Estimates, from a fitted model

For each compound: ML-estimated thermal conductivity λ [W/(m K)]; ML-estimated atomic volume [Å³]; ML-estimated θ_D [kelvin]
FeSi₃P₄ = 9.3 16.16 586
NiSnSe₃ (nickel tin selenide) = 2.22 22.4 197
CuCr₁.₃₇Ge₀.₆₃S₄ = 1.37 17.63 339
BaSi₀.₁Sn₀.₉O₃ = 5.9 13.75 515
RbI₀.₇Cl₀.₃ = 1.55 45.0 121
FeCo₂S₄ (iron cobalt sulfide) = 5.3 15.22 412
CaSn(SiO₃)₃ = 3.40 12.61 590
LiNdTe₂ (lithium neodymium telluride) (R3̄m) = 1.42 29.8 199
KSe₃Ta (Pm3̄m) = 0.93 26.8 176
CrSi2Bi2O8 = 1.88 13.21 406
BrCd = 1.11 29.2 138
K₂Ta₄O₁₁ (potassium tantalum oxide) = 2.71 13.97 379
CrAgSe₄ (chromium silver selenide) = 0.97 21.7 206
B4Sn3Se12 = 1.88 24.7 173
Al0.94In0.06Sb = 17.5 29.2 286
BaAg₈Se₅ (barium silver selenide) = 0.226 22.7 163